Machine-learning estimates, not calculations

theta-aluminium oxide, substitutional Mg impurity at the Al site neighboring a substitutional Mg impurity at the Al site | estimated HSE06 | association energy for (Mg_Al–Mg_Al)^{0} from Mg_Al^{0} + Mg_Al^{0} (energy released on pairing) 0.42 eV
HfO2 [Pca21], Fe on Hf's site next to a vacancy of O | surrogate HSE06 | association energy for neutral defects (energy released on pairing) 4.58 eV
CaF2 [Fm-3m], Si on F's site next to Te on F's site | ML-predicted HSE06 | association energy for (Si_F–Te_F)^{+2} from Si_F^{+2} + Te_F^{0} (energy released on pairing) 4.61 eV
diamond-cubic Ge [Fd-3m], Na on Ge's site next to interstitial Li | estimated HSE06 | association energy for (Na_Ge–Li_i)^{-1} from Na_Ge^{-2} + Li_i^{+1} (energy released on pairing) 0.9 eV